Estimated by a model fitted to DFT

estimated HSE06 run on polar orthorhombic HfO2, I on the O sublattice in the first coordination shell of W occupying one Hf site finished: pair binding energy (I_O(-1) + W_Hf(-3) → I_O–W_Hf(-4)) = 1.76 eV
surrogate HSE06 run on 4H-SiC, N on Si's site next to P on Si's site finished: binding energy of the complex formed via N_Si(0) + P_Si(+1) → N_Si–P_Si(+1) = 0.3 eV
estimated HSE06 run on monoclinic ZrO2 (space group P21/c), Lu-on-Zr substitution with Ge substituting for Zr as its nearest neighbour finished: binding energy (positive if they attract) (Ge_Zr(-2) + Lu_Zr(-1) → Ge_Zr–Lu_Zr(-3)) = -0.23 eV
estimated HSE06 run on alpha-Al2O3 (space group R-3c), Ca-on-Al substitution paired with the Hf_Al substitutional defect at nearest-neighbour distance (remark: shallow levels aren't counted) finished: E(+2/+1) − E_VBM = 0.31 eV